Rough figures, taken from calculations and perturbed at random.

With the approximate r²SCAN+rVV10 with HSE06 band edges functional, the conduction band lineup (Mg(OH)2 measured from MoSe2) for a vertical Mg(OH)2/MoSe2 heterostructure of monolayers works out to 3.05 eV.
Within approximate HSE, the binding energy (V_Si^4- + O_i^2- ⇌ (V_Si-O_i)^6-, positive if bound) for the vacancy-oxygen pair (V_Si–O_i) in β-Si3N4 (remark: the host may rearrange around v_Si–O_i(-6); v_Si–O_i(-6) may not be converged; v_Si–O_i can rearrange into a lower defect; v_Si(-4) may not be converged; v_Si can rearrange into a lower defect; the host may rearrange around O_i(-2)) comes to about -1.92 eV.
Result for B on Si's site next to interstitial H in Si2N2O (Cmc21), approximate PBE0 level, (0/+) donor level above the valence band: 0.25 eV.
Our approximate r²SCAN+rVV10 with HSE06 band edges estimate of the n-type Schottky barrier for Hf3Ge(100) (P4_2/n) deposited on CaHCl(001) (P4/nmm) (remark: this method failed a lab check: a barrier's change between two metals on one substrate) is 1.33 eV.
Evaluating the metastable (+/2+) double donor level below the conduction band for Si on Ge's site next to a vacancy of Ge in rutile GeO2 (P42/mnm) (remark: Si_Ge–v_Ge(+2) can rearrange into a lower defect; Si_Ge–v_Ge can rearrange into a lower defect) with approximate HSE gives about 3.11 eV.
For S on As's site next to Te on As's site in zinc-blende GaAs (F-43m) (remark: the host may rearrange around S_As–Te_As(0)), the (0/2+) transition level above the valence band expected from approximate r²SCAN is about 0.84 eV.
Turning to the platinum-tellurium pair (Pt_Si–Te_Si) in c-Si, the approximate HSE binding energy (neutral pair from neutral constituents, positive if bound) amounts to about 1.46 eV.
The approximate HSE06 + SOC data give the valence band lineup (AlP measured from AlAs) for the AlP/AlAs heterojunction, strained to AlP (001) as about -0.88 eV.
The approximate HSE06 + SOC value of the change in electron barrier height (ΔΦB,n) for C for Ge in the film (site 11, with 6 Ti and 2 Si as neighbours) at a contact of amorphous Ti0.50(Si,Ge)0.50 on Si0.5Ge0.5, sample 10 is 0.0 eV.
